Estimates from a network trained on simulations.

ML-r²SCAN with HSE06 band edges predicts that a carbon interstitial (C_i) in monoclinic C10H8N6 [P21, No. 4] (under the most favorable growth conditions for the defect) (remark: further charges may be stable) has a defect formation energy E^f for a mid-gap Fermi level of 2.9 eV.

ML-r²SCAN+rVV10 with HSE06 band edges gives a carbon atom occupying a nitrogen lattice site (C_N) in hexagonal boron nitride (BN) [P63/mmc, No. 194] (under the most favorable growth conditions for the defect) (remark: further charges may be stable) a defect formation energy E^f for a mid-gap Fermi level of 1.6 eV.

ML-r²SCAN with HSE06 band edges predicts that Cu on Mg's site in CaMg2As2 [P-3m1] (in the growth that favours it most) (remark: further charges may be stable) has a defect formation energy E^f for a mid-gap Fermi level of 0.3 eV.

ML-r²SCAN+rVV10 with HSE06 band edges predicts that Co on Se's site in BaAg2GeSe4 [I222] (in the growth that favours it most) (remark: further charges may be stable) has a defect formation energy E^f for a mid-gap Fermi level of 2.2 eV.

ML-r²SCAN+rVV10 with HSE06 band edges predicts that S on Se's site in AgBiP2Se6 [R-3] (in the growth that favours it most) (remark: further charges may be stable) has a defect formation energy E^f for a mid-gap Fermi level of 0.0 eV.

ML-r²SCAN+rVV10 with HSE06 band edges predicts that the copper vacancy (V_Cu) in rhombohedral CuScSe2 [R3m, No. 160] (under the most favorable growth conditions for the defect) (remark: further charges may be stable) has a defect formation energy E^f for a mid-gap Fermi level of -0.3 eV.

ML-r²SCAN+rVV10 with HSE06 band edges gives an arsenic antisite on the germanium site (As_Ge) in tetragonal AlGe2As [I-42d, No. 122] (under the most favorable growth conditions for the defect) (remark: further charges may be stable) a defect formation energy E^f for a mid-gap Fermi level of 0.8 eV.

an ML model of the study of a defect (r²SCAN+rVV10, against HSE06's band edges) gives As on Ge's site in Ge4SeS3 [P-1] (remark: further charges may be stable) a ΔEf of the defect at midgap under optimal growth conditions for its formation of 1.1 eV.

ML-r²SCAN with HSE06 band edges predicts that a silicon atom occupying a nitrogen lattice site (Si_N) in orthorhombic strontium imide (SrNH) [Pnma, No. 62] (under the most favorable growth conditions for the defect) (remark: further charges may be stable) has a defect formation energy E^f for a mid-gap Fermi level of 5.4 eV.

ML-r²SCAN with HSE06 band edges gives Ba on Zr's site in Ba2ZrO4 [Pbam] (in the growth that favours it most) (remark: further charges may be stable) a defect formation energy E^f for a mid-gap Fermi level of 1.1 eV.

ML-r²SCAN+rVV10 with HSE06 band edges gives S vacancy in LiGeBiS4 [R3c] (in the growth that favours it most) (remark: further charges may be stable) a defect formation energy E^f for a mid-gap Fermi level of 0.9 eV.

ML-r²SCAN with HSE06 band edges gives a lithium atom occupying a zinc lattice site (Li_Zn) in orthorhombic zinc germanium nitride (ZnGeN2) [Pna21, No. 33] (under the most favorable growth conditions for the defect) (remark: further charges may be stable) a defect formation energy E^f for a mid-gap Fermi level of 1.4 eV.

an ML model of the study of a defect (r²SCAN, against HSE06's band edges) predicts that interstitial sulfur (S_i) in monoclinic SrCaZn2As3 [C2/m, No. 12] (remark: further charges may be stable) has a ΔEf of the defect at midgap under optimal growth conditions for its formation of 2.7 eV.

an ML model of the study of a defect (r²SCAN, against HSE06's band edges) predicts that a nitrogen atom occupying an oxygen lattice site (N_O) in trigonal La14Ti3Te8O50 [P321, No. 150] (remark: further charges may be stable) has a ΔEf of the defect at midgap under optimal growth conditions for its formation of 4.0 eV.

ML-r²SCAN+rVV10 with HSE06 band edges predicts that a substitutional fluorine atom (F_Te) in trigonal tellurium (Te) [P3121, No. 152] (under the most favorable growth conditions for the defect) (remark: further charges may be stable) has a defect formation energy E^f for a mid-gap Fermi level of 1.1 eV.

ML-r²SCAN+rVV10 with HSE06 band edges predicts that Mg on Zn's site in Mg2CdZnSe4 [I-42m] (in the growth that favours it most) (remark: further charges may be stable) has a defect formation energy E^f for a mid-gap Fermi level of 0.0 eV.